Mg-Pt-Zn compound Mg2Pt3Zn4 [Fm-3m]
functional: ML-r²SCAN
ΔH_f: -0.59 eV per atom